These calculated values have been blurred a little, so none is exact

wurtzite gallium nitride, Cd(Ga)-Fe(Ga) complex | approximate HSE06 hybrid DFT | E_bind (EF at the CBM, positive means attraction) -0.35 eV
ferroelectric orthorhombic hafnium oxide, La(Hf)-Y(Hf) complex | approximate HSE06 hybrid DFT | E_bind (La(Hf) (q = -1) + Y(Hf) (q = -1) ⇌ (La(Hf)–Y(Hf)) (q = -2), positive means attraction) 0.29 eV
zinc blende gallium arsenide (F-43m), C(As)-Si(As) complex | approximate HSE06 hybrid DFT | E_bind (EF at the CBM, positive means attraction) -0.21 eV
low quartz (silica), Al(Si)-Ga(Si) complex | approximate HSE06 hybrid DFT | E_bind (Al(Si) (q = 0) + Ga(Si) (q = 0) ⇌ (Al(Si)–Ga(Si)) (q = 0), positive means attraction) 0.04 eV
ZB indium phosphide, C(P)-Vac(In) complex | approximate HSE06 hybrid DFT (remark: C_P–v_In(0) can rearrange into a lower defect; C_P–v_In can rearrange into a lower defect; v_In can rearrange into a lower defect) | E_bind (EF at midgap, positive means attraction) 0.97 eV
4H-silicon carbide, pair made of vanadium at the silicon position and a silicon vacancy defect | approximate HSE06 hybrid DFT (remark: vanadium_Si–v_Si can rearrange into a lower defect; v_Si can rearrange into a lower defect) | E_bind (vanadium(Si) (q = -1) + Vac(Si) (q = -2) ⇌ (vanadium(Si)–Vac(Si)) (q = -3), positive means attraction) 0.22 eV
HfZrO4 (Pc), La on Zr's site next to Y on Zr's site, an ordered alloy | approximate HSE06 hybrid DFT (remark: the host may rearrange around La_Zr–Y_Zr(+2); the host may rearrange around La_Zr(+2)) | E_bind (La(Zr) (q = +2) + Y(Zr) (q = 0) ⇌ (La(Zr)–Y(Zr)) (q = +2), positive means attraction) 0.67 eV
alpha-alumina (R-3c), C(O)-C(O) complex | approximate HSE06 hybrid DFT (remark: a level of C_O–C_O may be missing) | E_bind (C(O) (q = 0) + C(O) (q = +2) ⇌ (C(O)–C(O)) (q = +2), positive means attraction) 6 eV
zircon-type hafnium silicate, Si(Hf)-H(i) complex | approximate HSE06 hybrid DFT (remark: some electrons of Si_Hf–H_i(-3) may be the host's own) | E_bind (Si(Hf) (q = -2) + H(i) (q = -1) ⇌ (Si(Hf)–H(i)) (q = -3), positive means attraction) 0.14 eV
h-boron nitride (P6_3/mmc), Al(B)-Be(B) complex | approximate HSE06 hybrid DFT | E_bind (Al(B) (q = 0) + Be(B) (q = 0) + h⁺ ⇌ (Al(B)–Be(B)) (q = +1), positive means attraction) 1.01 eV